Machine-learning estimates for real and hypothetical materials

ML-r²SCAN gives a (110) slab of PdLi3N (Pm-3m, No. 221) a work function of 2.4 eV.